# Learned estimates of DFT results for known or invented materials

Crystal & Space group & Theory & Result \\
\hline
Ca₆Tl₂SN & Fm3̄m & ML-r2SCAN & elastic constant C12 26 GPa \\
BaNiGeO4 & P4122 & ML-r²SCAN+U & saturation magnetization 0.000 T \\